Machine-learning estimates, not calculations

| compound | system | functional | binding energy for (As(N)–Cd(Al))⁺³ formed from As(N)⁺³ + Cd(Al)⁰ (isolated defects minus complex) [eV] |
|---|---|---|---|
| w-AlN | As–Cd defect pair (As(N)–Cd(Al)) | ML-estimated HSE06 | 2.36 |